Surrogate-model predictions

[surrogate r²SCAN+rVV10] ScGe2(010) (Cmcm) deposited on YB12(110) (Fm-3m): work of interfacial separation = 2.75 J m⁻²